Surrogate-model predictions

1. LaYO<sub>3</sub>(001) [Pnma] with a SrBiO<sub>3</sub>(010) [P2<sub>1</sub>/c] overlayer: ML-estimated r2SCAN+rVV10 work of separation 1.78 J/m^2
2. Cs<sub>2</sub>HgO<sub>2</sub>(110) [I4/mmm] with a CoGe<sub>2</sub>(110) [Cmce] overlayer: ML-estimated r2SCAN+rVV10 (remark: this method failed a lab check: work of separation) work of separation 0.96 J/m^2